Neural-network predictions for possibly hypothetical materials

ML-r2SCAN+rVV10 predicts that LuH$_{14}$C$_{22}$Cl$_6$O$_3$ (P2$_1$, No. 4) has a m$_h$* of 7 m₀.

ML-r2SCAN+rVV10 predicts that ordered Ba$_3$As$_{0.5}$Sb$_{1.5}$ (R3, No. 146) has a m$_h$* of 2.9 m₀.